Surrogate-model predictions

| Compound | Theory | Remark | Work of separation [J/m²] |
|---|---|---|---|
| monoclinic Ga<sub>2</sub>O<sub>3</sub>(100)/BeSiN<sub>2</sub>(100) | estimated r2SCAN+rVV10 | - | 1.8 |
| BeF<sub>2</sub>(10-10)/InF<sub>3</sub>(0001) | estimated r2SCAN+rVV10 | - | 1.11 |
| Pt<sub>2</sub>Ge(10-11)/SiO<sub>2</sub>(100) [P4<sub>1</sub>2<sub>1</sub>2] | estimated r2SCAN+rVV10 | this method failed a lab check: work of separation | 1.99 |
| ZrRh<sub>3</sub>(111)/NbIr<sub>3</sub>(110) | estimated r2SCAN+rVV10 | - | 4.86 |
| cubic TaN(100)/Sr<sub>2</sub>ZnN<sub>2</sub>(001) | estimated r2SCAN+rVV10 | this method failed a lab check: work of separation | 1 |
| P63/mmc C(0001) on R-3c Cr2O3(0001) | estimated r2SCAN+rVV10 | this method failed a lab check: work of separation | 0.45 |
| Ag(111)/NdAlO<sub>3</sub>(0001) | estimated r2SCAN+rVV10 | this method failed a lab check: work of separation | 0.67 |
| Re(10-10)/AlP(100) | estimated r2SCAN+rVV10 | this method failed a lab check: work of separation | 3.41 |
| P63/mmc Ru(10-11) on Pnma BaI2(100) | estimated r2SCAN+rVV10 | this method failed a lab check: work of separation | 0.93 |
| CuPd(110)/ZnWO<sub>4</sub>(010) interface | estimated r2SCAN+rVV10 | this method failed a lab check: a work of adhesion's change between two substrates | 0.92 |
| Ti<sub>5</sub>Si<sub>3</sub>(10-10)/Zr(10-11) | estimated r2SCAN+rVV10 | - | 3.9 |
| monoclinic Al<sub>2</sub>O<sub>3</sub>(100)/Ba<sub>3</sub>Nb<sub>2</sub>O<sub>8</sub>(01-15) | estimated r2SCAN+rVV10 | - | 1.14 |
| Pm-3m ZrRu(100) on Fm-3m HfB12(100) | estimated r2SCAN+rVV10 | - | 5.33 |
| Cu(111)/Ca<sub>3</sub>SiO(110) | estimated r2SCAN+rVV10 | this method failed a lab check: work of separation | 1.8 |
| Mg(0001) on N-ended Ti3AlN(111) (antiperovskite structure) | estimated r2SCAN+rVV10 | this method has passed no lab check, and failed one on pairs that react | 1.95 |
| Cu<sub>3</sub>Au(111)/TaIr<sub>3</sub>(111) | estimated r2SCAN+rVV10 | - | 4.3 |
| Pm(0001)/Zr<sub>2</sub>Ni(101) | estimated r2SCAN+rVV10 | - | 2.79 |
| TbMg(110)/Rh(100) | estimated r2SCAN+rVV10 | - | 4.56 |
| VN(100)/AgScO<sub>2</sub>(11-20) | estimated r2SCAN+rVV10 | this method failed a lab check: work of separation | 1.22 |
| I4/mmm HfH2(101) on Pm-3m PaIr3(110) | estimated r2SCAN+rVV10 | - | 3.93 |
| Pna21 BeSiN2(010) on C2/m HgCdO2(11-1) | estimated r2SCAN+rVV10 | - | 2.43 |
| P43212 Y2Ge2O7(001) on Fm-3m SrS(100) | estimated r2SCAN+rVV10 | - | 0.66 |
| Pbam Ru5Si3(010) on Fd-3m Ge(100) | estimated r2SCAN+rVV10 | this method failed a lab check: work of separation | 3.41 |
| Cmcm ZrSi2(010) on R-3c CaCO3(10-14) | estimated r2SCAN+rVV10 | this method failed a lab check: work of separation | 0.99 |